{"formula": "TlSnVBr6", "sg": "P312", "xc": "ML-r2SCAN+U+rVV10", "remark": "without LO-TO splitting", "ω_max(Γ) [cm^-1]": 224}
{"formula": "Cu2CrS4", "sg": "I-42m", "xc": "ML-r2SCAN+rVV10", "remark": "without LO-TO splitting", "ω_max(Γ) [cm^-1]": 481}